formula & symmetry & functional & estimated band gap [eV] \\
\hline
SnH$_{4}$ & P$\bar{6}$m2 & ML-HSE06 & 5.43 \\